Estimates, from a fitted model

# ML-estimated volume per atom [Å³/atom]; ML-estimated coefficient of thermal conductivity [W/(m K)]; ML-estimated formation enthalpy [eV/atom]; ML-estimated compression modulus [gigapascals]
Pd$_{13}$Sn$_{8}$P$_{3}$ (space group #2): 17.3 14.7 -0.58 127
SrV$_{2}$H$_{6}$S$_{9}$: 17.9 1.24 -0.69 21.8
Ta$_{2}$InFe$_{3}$: 14.4 8.4 -0.14 206
MnAsO (space group #129): 15.4 5.4 -1.17 65
Y3NbS3O4: 16.2 1.45 -2.98 101
VB$_{2}$Sr$_{2}$O$_{9}$: 12.3 2.19 -2.76 75
O$_{3}$RhC$_{4}$: 16.0 7.8 -0.42 14.6
ZrAl13: 17.3 40.5 -0.17 82